Rough figures, taken from calculations and perturbed at random

{"compound": "alpha-aluminum(III) oxide", "system": "nearest-neighbor O_i–Y_Al pair", "method": "approximate HSE06", "(1+/0) donor level above the valence band [eV]": 1.56}